trigonal Na3LiMn4Co3F21 (space group P-31c); ML-r2SCAN+U; splitting between the top valence band and the next same-spin band 0.00 eV
triclinic iron titanium tin oxide FeTi16Sn3O40 (space group P1); ML-r2SCAN; splitting between the top valence band and the next same-spin band 0.18 eV
SrZnNiF6 (space group P-31c); ML-r2SCAN+U; splitting between the top valence band and the next same-spin band 0.00 eV
monoclinic thallium mercury neptunium chloride Tl2HgNpCl8 (space group P2/m); ML-r2SCAN+rVV10; splitting between the top valence band and the next same-spin band 0.12 eV
monoclinic Cs9Ca3Ag7Os7Br8Cl42 (space group C2); ML-r2SCAN+rVV10; splitting between the top valence band and the next same-spin band 0.07 eV
rhombohedral zinc iron plutonium oxide Zn2FePuO6 (space group R3); ML-r2SCAN+U; splitting between the top valence band and the next same-spin band 0.09 eV
triclinic In4CuAgSe5S2 (space group P1); ML-r2SCAN; splitting between the top valence band and the next same-spin band 0.02 eV
orthorhombic strontium cobalt chromium fluoride SrCoCrF7 (space group Pnma); ML-r2SCAN+U; splitting between the top valence band and the next same-spin band 0.00 eV
tetragonal cesium strontium neptunium oxide CsSrNpO4 (space group I4mm); ML-r2SCAN; splitting between the top valence band and the next same-spin band 0.57 eV
orthorhombic Ba2La4FePtO10 (space group Cmmm); ML-r2SCAN; splitting between the top valence band and the next same-spin band 0.02 eV
tetragonal K5NiO2Se (space group P4/mmm); ML-r2SCAN+rVV10; splitting between the top valence band and the next same-spin band 0.16 eV
monoclinic magnesium iron tungsten oxide Mg3Fe2WO9 (space group C2/m); ML-r2SCAN+U; splitting between the top valence band and the next same-spin band 0.04 eV
tetragonal MoSiO5 (space group I4mm); ML-r2SCAN+rVV10; splitting between the top valence band and the next same-spin band 0.07 eV
trigonal nickel magnesium manganese oxide NiMgMnO6 (space group P-31c); ML-r2SCAN; splitting between the top valence band and the next same-spin band 0.01 eV
monoclinic radium gadolinium fluoride RaGd2F8 (space group C2/m); ML-r2SCAN; splitting between the top valence band and the next same-spin band 0.03 eV
trigonal bismuth magnesium ruthenium fluoride BiMgRuF6 (space group P-31c); ML-r2SCAN; splitting between the top valence band and the next same-spin band 0.00 eV